# Estimates from a network trained on simulations for materials that may not exist (not first-principles results)

When RhSbSe (P21/c) is calculated with ML-hybrid DFT (HSE06), the electronic permittivity is 18.5.